Values estimated by a neural network for known or invented materials (not calculations).

## Bi2Y13Se9 [Immm, no. 71]
ML-r2SCAN+rVV10 results
fraction of daylight transmitted by a 10-nm-thick film: 60 %